Crystal & Space group & Method & Result \\
\hline
Ba4N2HI & R-3m & ML-r2SCAN+rVV10 & effective mass (holes) 2.03 m_0 \\
RbTbTe2Se3 & P-1 & ML-r2SCAN, averaged at 300 K, over all directions & mean hole effective mass m_h* 0.86 m_0 \\